ML-r2SCAN+rVV10 with HSE06 band edges predicts that AlGaAs2(100) [P-4m2] [zincblende (110)] on Si3N4(10-10) [P6_3/m] has a valence offset (film less substrate) of 1.35 eV.
ML-r2SCAN+rVV10 with HSE06 band edges predicts that BaO(100) [Fm-3m] on ZnSe(110) [F-43m] has a valence offset (film less substrate) of 0.29 eV.
ML-r2SCAN+rVV10 with HSE06 band edges gives ZnSe2(110) [Pa-3] on MgGeP2(001) [I-42d] a valence offset (film less substrate) of 0.31 eV.
ML-r2SCAN+rVV10 with HSE06 band edges predicts that AgYTe2(100) [P-42_1m] on InAs(110) [F-43m] has a valence offset (film less substrate) of 0.05 eV.
ML-r2SCAN+rVV10 with HSE06 band edges predicts that VS4(11-1) [C2/c] on AgAlSe2(101) [I-42d] has a valence offset (film less substrate) of 0.17 eV.
ML-r2SCAN+rVV10 with HSE06 band edges gives P4/mbm KAlF4(001) on I4/mmm Ca4As2O(001) a valence offset (film less substrate) of -5.92 eV.
ML-r2SCAN+rVV10 with HSE06 band edges gives Sr2Sn(100) [Pnma] on Sr2Nb2O7(010) [Cmc2_1] a valence offset (film less substrate) of 3.91 eV.
ML-r2SCAN+rVV10 with HSE06 band edges predicts that Cmc21 SrBi2Ta2O9(100) on I-42d MgGeP2(100) has a valence offset (film less substrate) of -2.37 eV.
ML-r2SCAN+rVV10 with HSE06 band edges gives GaSb(100) [F-43m] on SnF3(100) [Fm-3m] a valence offset (film less substrate) of 3.30 eV.
ML-r2SCAN+rVV10 with HSE06 band edges gives CaZn2P2(0001) [P-3m1] on LiZnP(110) [F-43m] a valence offset (film less substrate) of 0.08 eV.
ML-r2SCAN+rVV10 with HSE06 band edges gives CdTe(100) [F-43m] on TlCl(110) [Pm-3m], lattice match 2 a valence offset (film less substrate) of 1.21 eV.
ML-r2SCAN+rVV10 with HSE06 band edges gives Fm-3m MgO(100) on Cm ScAl3N4(010) [wurtzite (11-20)] a valence offset (film less substrate) of -1.38 eV.
ML-r2SCAN+rVV10 with HSE06 band edges gives InP(110) [F-43m] on Mg3Sb2(0001) [P-3m1], lattice match 2 a valence offset (film less substrate) of -0.75 eV.
ML-r2SCAN+rVV10 with HSE06 band edges gives BeSiN2(010) [Pna2_1] on GaN(110) [F-43m] a valence offset (film less substrate) of -0.71 eV.
ML-r2SCAN+rVV10 with HSE06 band edges gives TlI(001) [Cmcm] on Sr4P2O(001) [I4/mmm] a valence offset (film less substrate) of -0.89 eV.
ML-r2SCAN+rVV10 with HSE06 band edges gives SrSe(100) [Fm-3m] on ScPdSb(110) [F-43m] a valence offset (film less substrate) of -2.44 eV.
ML-r2SCAN+rVV10 with HSE06 band edges gives R-3c Al2O3(0001) on Fm-3m Mg2Si(110) a valence offset (film less substrate) of -4.86 eV.
ML-r2SCAN+rVV10 with HSE06 band edges gives Ba2ZrS4(001) [I4/mmm] on AlAs(110) [F-43m], lattice match 2 a valence offset (film less substrate) of -1.08 eV.
ML-r2SCAN+rVV10 with HSE06 band edges gives R-3m Ba3As2O8(01-12) on P-4m2 CdZnTe2(100) [zincblende (110)] a valence offset (film less substrate) of -2.95 eV.
ML-r2SCAN+rVV10 with HSE06 band edges predicts that FeP2(101) [Pnnm] on LaCuOSe(102) [P4/nmm] has a valence offset (film less substrate) of 0.08 eV.
ML-r2SCAN+rVV10 with HSE06 band edges predicts that I-42d CuGaSe2(110) on Pna21 CdP2(010) has a valence offset (film less substrate) of 0.04 eV.
ML-r2SCAN+rVV10 with HSE06 band edges predicts that Li2O(111) [Fm-3m] on SnTe(100) [Fm-3m], lattice match 3 has a valence offset (film less substrate) of -1.60 eV.
ML-r2SCAN+rVV10 with HSE06 band edges predicts that RuAl2(111) [Fddd] on Pb2O3(10-1) [P2_1/c] has a valence offset (film less substrate) of 1.95 eV.
ML-r2SCAN+rVV10 with HSE06 band edges gives Ga2AsP(112) [P-4m2] [zincblende (110)] on Cs2PtCl6(111) [Fm-3m] a valence offset (film less substrate) of 2.15 eV.
ML-r2SCAN+rVV10 with HSE06 band edges predicts that CaTiO3(010) [Pnma] on SrZnF4(001) [I4_1/a] has a valence offset (film less substrate) of 2.35 eV.
ML-r2SCAN+rVV10 with HSE06 band edges predicts that ZnAl2O4(100) [Fd-3m] on CaSnO3(001) [Pnma] has a valence offset (film less substrate) of 0.06 eV.
ML-r2SCAN+rVV10 with HSE06 band edges gives BaAu2P4(001) [Fddd] on TeO3(01-12) [R-3c] a valence offset (film less substrate) of 2.78 eV.
ML-r2SCAN+rVV10 with HSE06 band edges predicts that Ge4As2Te7(0001) [R-3m] on CaMg2N2(0001) [P-3m1] has a valence offset (film less substrate) of 0.21 eV.
ML-r2SCAN+rVV10 with HSE06 band edges gives I4/mmm Sr2TiO4(001) on R-3m KTbS2(10-14) (remark: 4f levels left out) a valence offset (film less substrate) of -1.42 eV.
ML-r2SCAN+rVV10 with HSE06 band edges gives P21/c ZrO2(11-1) on Pca21 Bi2MoO6(120) a valence offset (film less substrate) of -0.31 eV.
ML-r2SCAN+rVV10 with HSE06 band edges predicts that La2SiO5(010) [P2_1/c] on Cu2MgSiSe4(010) [Pmn2_1] has a valence offset (film less substrate) of -2.06 eV.
ML-r2SCAN+rVV10 with HSE06 band edges gives Pbcn Rh2S3(010) on I41/amd ZrSiO4(100) a valence offset (film less substrate) of 3.06 eV.